{"formula": "Ni₅S₂Sn", "sg": "I4/mmm, #139", "xc": "ML-r²SCAN+rVV10", "modulus of elasticity in shear [GPa]": 39.4}